Neural-network predictions (not simulated directly)

Task: estimate the ML-r2SCAN+rVV10 result for glassy Bi₀.₃₂Te₀.₀₇Se₀.₃₆S₀.₂₅ (remark: a learned potential made the glass).
Answer: mass per unit volume 5.58 g/cm³

Task: estimate the ML-r2SCAN+rVV10 result for amorphous W36Y32Hf32 oxide (remark: a learned potential made the glass).
Answer: mass per unit volume 6.84 g/cm³